Estimated by a model fitted to DFT

silicon, cobalt interstitial paired with a nickel interstitial (Co_{i}–Ni_{i}) by ML-predicted HSE06 hybrid DFT → binding energy (positive = bound) for neutral pair from neutral constituents 0.18 eV
monoclinic gallium oxide, gallium monovacancy paired with a fluorine interstitial (V_{Ga}–F_{i}) by ML-estimated HSE06 hybrid DFT → binding energy (positive = bound) for V_{Ga}^{-3} + F_{i}^{-1} → (V_{Ga}–F_{i})^{-4} -0.46 eV
zinc oxide, phosphorus substitutional on zinc paired with a silicon substitutional on oxygen (PZn–SiO) by surrogate HSE06 hybrid DFT → binding energy (positive = bound) for neutral pair from neutral constituents 1.43 eV
indium phosphide, molybdenum substitutional on indium paired with a copper interstitial (Mo_{In}–Cu_{i}) by ML-predicted HSE06 hybrid DFT → binding energy (positive = bound) for Mo_{In}^{0} + Cu_{i}^{+1} → (Mo_{In}–Cu_{i})^{+1} 0.34 eV